Machine-learning estimates, not calculations

## film of Mg(0001) on SrO(001)
surrogate r²SCAN+rVV10 results
remark: this method failed a lab check: a work of adhesion's change between two substrates
work of separation: 0.6 J/m2

## film of Cu$_{3}$Au(111) on TiAl-terminated Ti$_{3}$AlC(001)
surrogate r²SCAN+rVV10 results
remark: this method has passed no lab check, and failed one on pairs that react
work of separation: 3 J/m2

## tetragonal Sn(110) on orthorhombic RuAs$_{2}$(010)
surrogate r²SCAN+rVV10 results
remark: this method failed a lab check: work of separation
work of separation: 1.4 J/m2

## cubic FeNi$_{3}$(111) on hexagonal LiPd(10-10)
surrogate r²SCAN+rVV10 results
work of separation: 3.4 J/m2